These calculated values have been blurred a little, so none is exact

Formula	Case	Method	Result
β-Ga2O3	beryllium replacing a gallium atom paired with lithium in place of one gallium atom	approximate HSE06	defect-pair binding energy for Be_Ga(0) + Li_Ga(0) → Be_Ga–Li_Ga(0) 0.52 eV
wurtzite GaN	substitutional C on the N sublattice paired with In substituting for Ga	approximate HSE06	complex binding energy for total charge -1 0.12 eV